Machine-learning estimates, not calculations

## bulk 2H-WSe2, Ti_W-Co_i pair
ML-HSE06 results
remark: shallow levels aren't counted
position of the 0/-1 level above the VBM: 0.28 eV

## monoclinic ZrO2 [P21/c], B on Zr's site next to Hf on Zr's site
ML-estimated HSE06 results
binding energy (positive if they attract) (B_Zr(-2) + Hf_Zr(0) → B_Zr–Hf_Zr(-2)): 0.06 eV

## rutile GeO2 [P42/mnm], nearest-neighbor pair of Sr at a Ge site and P at a Ge site
ML-HSE06 results
remark: shallow levels aren't counted
transition level above valence band (+1/0): 0.85 eV

## zinc-blende GaAs, S_As substitution paired with a Ti atom occupying a Ga site
ML-HSE06 results
complex binding energy with E_F at mid-gap: 0.19 eV

## wurtzite BeO, Be-site La with an adjacent Be vacancy carrying total charge -1
estimated r2SCAN results
diffusion barrier: 2.58 eV

## bixbyite In2O3, substitutional Zr on the In site paired with the Cr interstitial at nearest-neighbour distance
surrogate HSE06 results
defect-pair binding energy for Zr_In(+1) + Cr_i(0) → Zr_In–Cr_i(+1): 0.13 eV

## monoclinic Ga2O3, Si on O's site next to Zn on Ga's site
ML-predicted HSE06 results
remark: shallow levels aren't counted
transition level below conduction band (+3/+1): 1.44 eV

## Ni [Fm-3m], vacancy-mediated La_Ni (V_Ni partner), fcc
ML-r2SCAN results
long-range migration barrier: 1.7 eV

## 4H-SiC, first-neighbour pair formed by one Li atom in an interstitial position and N at an interstitial site
surrogate HSE06 results
energy gain upon Li_i(+1) + N_i(0) → Li_i–N_i(+1): 0.97 eV

## baddeleyite-type HfO2, N_i defect immediately neighbouring one N atom in an interstitial position
ML-estimated HSE06 results
Fermi-level-dependent binding energy at the host's own trapped hole's level: -1.76 eV

## cubic Y2O3 [Ia-3], nearest-neighbor pair of a Zn_Y substitution and Sn on the Y site
estimated HSE06 results
remark: shallow levels aren't counted
E_C − ε(0/-2): 1.49 eV

## C [Fd-3m], 1NN complex of one Na atom in place of a host C atom with the Al-on-C substitution
surrogate HSE06 results
reaction energy gain for Al_C(0) + Na_C(+2) → Al_C–Na_C(+2): 4.91 eV

## diamond cubic Si [Fd-3m], Mn interstitial paired with an O_i interstitial
estimated HSE06 results
defect-pair binding energy for Mn_i(+1) + O_i(0) → Mn_i–O_i(+1): 0.83 eV

## zinc-blende SiGe, interstitial Co beside P on the Ge site, an ordered alloy
surrogate HSE06 results
remark: shallow levels aren't counted
CBM-referenced depth of ε(+2/+1): 0.53 eV

## θ-Al2O3, interstitial W carrying total charge +6
ML-r2SCAN results
migration barrier: 2.7 eV

## GaP [F-43m], +1 state of the Br interstitial, zinc-blende
ML-predicted r2SCAN results
migration enthalpy: 1.24 eV